Note: every value here is a machine-learned estimate of the named method's result; none was calculated or measured. Some random noise has been added.

Question: For TiN(001) on rock salt-type TaN(001) with a sheet density of 1.0e15 S atoms per cm² trapped beneath the film (remark: this method has passed no lab check, and failed one on pairs that react), what is the relaxed separation work (lower of the values for leaving the impurity on the film or on the substrate) in surrogate r2SCAN+rVV10? Answer: 2.1 J/m².
Question: For an interface holding 13.4 atoms/nm² of S between Rh(111) and TiN(001) (rock salt structure) (remark: this method has passed no lab check, and failed one on pairs that react), what is the relaxed separation work in surrogate r2SCAN+rVV10? Answer: 1.0 J/m².
Surrogate r2SCAN+rVV10 | Cd(0001) in contact with LiTaO3(11-20) (lithium niobate structure) across an interface containing 6.2e14 N atoms per square centimetre (remark: this method failed a lab check: a work of adhesion's change between two substrates) | relaxed work of separation | about 1.1 J/m²
Here the relaxed separation energy per unit area for a film of RuAl(110) on rock salt-type VC(110) with Cr at a coverage of 1/3 ML at the interface (remark: this method has passed no lab check, and failed one on pairs that react) is given by surrogate r2SCAN+rVV10 as 4.1 J/m2.
The work of separation (relaxed separated slabs minus the joined interface, per unit area, with the impurity on its preferred side) obtained with surrogate r2SCAN for W(110) in contact with Ta2B(101) (CuAl2 structure) across an interface containing 10.3 B atoms per square nanometre (remark: not checked against measurements) is about 4.9 J/m2.
The surrogate r2SCAN functional places the relaxed interfacial work of separation for the Pd(001)/W2C(111) (ζ-Fe2N structure) interface with 8.2 atoms/nm² of O (remark: not checked against measurements) at 1.1 J/m2.
Note that the surrogate r2SCAN+rVV10 relaxed separation work for TiN(001) deposited over O at 5.0 atoms per nm² on CuAl2-type Ni2B(101) (remark: this method has passed no lab check, and failed one on pairs that react) is 1.94 J/m².
In this work, the work of separation after relaxation for AgMg(110)/W2B(101) (CuAl2 structure) with 1/3 ML of O between film and substrate (remark: this method has passed no lab check, and failed one on pairs that react) at the surrogate r2SCAN+rVV10 level is 2.5 J/m².
[surrogate r2SCAN+rVV10] The relaxed work of separation (cost per unit area of detaching the film, with the impurity on the more favourable face) for Na(110) on rhombohedral perovskite-type LaAlO3(11-20) with N at an areal density of 3.7 nm^-2 trapped beneath the film (remark: this method failed a lab check: a work of adhesion's change between two substrates) is about 1.1 J/m².
The table lists the surrogate r2SCAN work of separation (relaxed separated slabs minus the joined interface, per unit area, with the impurity on its preferred side) for an interface holding H at 4.4 atoms per nm² between Fe(110) and Pd-ended delafossite-type PdCoO2(0001) (remark: not checked against measurements) as 3.94 J/m2.
Result for the Cu(001)/V2C(111) (ζ-Fe2N structure) interface with O at a dose of 3.4e14 cm^-2 (remark: not checked against measurements), surrogate r2SCAN level, relaxed interfacial work of separation: 1.7 J/m².
Surrogate r2SCAN+rVV10 | RuAl(110) bonded to TaB(111) (CrB structure) with an amount of C equivalent to 0.75 ML in between (remark: this method has passed no lab check, and failed one on pairs that react) | relaxed film-substrate work of separation | 3.3 J/m²
Evaluating the work of separation (relaxed, with the impurity staying on whichever surface gives the lower energy) for Rh(111)/rutile-type IrO2(101) with Al at 2.0 atoms per nm² between film and substrate (remark: this method has passed no lab check, and failed one on pairs that react) with surrogate r2SCAN+rVV10 gives about 2.7 J/m2.
The separation energy per unit area (after relaxation, impurity kept on the side that minimizes the energy) obtained with surrogate r2SCAN+rVV10 for Ca(111) in contact with C-ended tungsten carbide-type WC(0001) across an interface containing a sheet density of 8.4e14 Cl atoms per cm² (remark: this method has passed no lab check, and failed one on pairs that react) is 3.9 J/m².
The relaxed separation work that surrogate r2SCAN assigns to Ni(111) on baddeleyite-type ZrO2(001) with C at a coverage of 1/2 ML trapped beneath the film (remark: not checked against measurements) is 0.64 J/m².
The relaxed work of separation (impurity left on the energetically preferred surface) for the Co(0001)/In2O3(01-12) (corundum structure) junction incorporating a sheet density of 3.1e14 C atoms per cm² (remark: this method failed a lab check: a work of adhesion's change between two substrates), according to surrogate r2SCAN+rVV10, is about 1.54 J/m2.
